Task: estimate the ML-r2SCANh result for ordered CaZr<sub>0.5</sub>Ti<sub>0.5</sub>O<sub>3</sub> (P4mm).
Answer: optical dielectric constant 4.2

Task: estimate the ML-r2SCANh result for Pu<sub>3</sub>La<sub>3</sub>AcNaS<sub>11</sub> (C2).
Answer: optical dielectric constant 6.0

Q: What does ML-r2SCAN+U and HSE06 give for SnMnCu<sub>2</sub>O<sub>4</sub> (P-1)?
A: The optical dielectric constant is 4.7.

Q: What does ML-HSE06, on the structure from r2SCANh give for W<sub>2</sub>BaO<sub>6</sub> (C2/m)?
A: The HSE06 electronic dielectric constant is 4.1.

Q: What does ML-r2SCAN give for InYBa<sub>3</sub>TeS<sub>6</sub>O<sub>24</sub> (P312)?
A: The optical dielectric constant is 2.8.

Task: estimate the ML-r2SCAN result for ordered ZrSb<sub>2</sub>Te<sub>0.5</sub>S<sub>6.5</sub>Pb<sub>2</sub> (P-1).
Answer: ε<sub>elec</sub> from r2SCAN 11

Task: estimate the ML-r2SCAN+U and HSE06 result for VSnTeO6 (P2/m).
Answer: optical dielectric constant 4.7

Task: estimate the ML-r2SCAN+U and HSE06 result for Mo<sub>5</sub>Fe<sub>6</sub>Mg<sub>2</sub>O<sub>24</sub> (P4<sub>2</sub>/mnm).
Answer: optical dielectric constant 5.5

Q: What does ML-r2SCAN+U give for TiBiLaO<sub>6</sub> (Cm)?
A: The optical dielectric constant is 4.9.

Task: estimate the ML-HSE06, on the structure from r2SCAN+U result for WFe<sub>3</sub>O<sub>6</sub> (R-3).
Answer: optical dielectric constant 6.4

Q: What does ML-r2SCAN give for GaLaLi<sub>2</sub>O<sub>4</sub> (I-42m)?
A: The ε<sub>elec</sub> from r2SCAN is 3.8.

Task: estimate the ML-r2SCAN result for Tl<sub>9</sub>BaB<sub>3</sub>Se<sub>12</sub> (P2/m).
Answer: optical dielectric constant 8

Q: What does ML-r2SCAN give for C<sub>22</sub>H<sub>18</sub>O<sub>6</sub> (C2)?
A: The optical dielectric constant is 3.0.

Task: estimate the ML-r2SCAN result for Cs3CdH5 (I4/mcm).
Answer: optical dielectric constant 3.1

Task: estimate the ML-r2SCAN result for GdRbP<sub>2</sub>S<sub>6</sub> (P-1).
Answer: ε<sub>elec</sub> from r2SCAN 4.7

Task: estimate the ML-r2SCAN result for HgSrBaAs<sub>2</sub> (Cmc2<sub>1</sub>).
Answer: ε<sub>elec</sub> from r2SCAN 11

Task: estimate the ML-r2SCAN result for Co<sub>2</sub>AgAsS<sub>4</sub> (I-42m).
Answer: optical dielectric constant 11

Q: What does ML-r2SCAN give for ErOHSe (P23)?
A: The optical dielectric constant is 5.3.

Q: What does ML-r2SCAN give for CIn2Sb2O7 (R32)?
A: The optical dielectric constant is 4.2.

Task: estimate the ML-HSE06 result for Mg<sub>3</sub>Na<sub>2</sub>O<sub>4</sub> (R3m).
Answer: optical dielectric constant 2.7

Task: estimate the ML-r2SCAN result for Mg<sub>2</sub>K<sub>4</sub>Cs<sub>2</sub>O<sub>5</sub> (C2/m).
Answer: optical dielectric constant 3.1

Q: What does ML-r2SCANh give for ThAgRbTe<sub>3</sub> (Cmcm)?
A: The optical dielectric constant is 6.5.

Q: What does ML-HSE06 give for Cu<sub>3</sub>Pb<sub>2</sub>B<sub>4</sub>O<sub>11</sub> (P2/c)?
A: The optical dielectric constant is 3.6.

Task: estimate the ML-r2SCAN result for Ba<sub>16</sub>GeO<sub>17</sub> (P1).
Answer: optical dielectric constant 4.1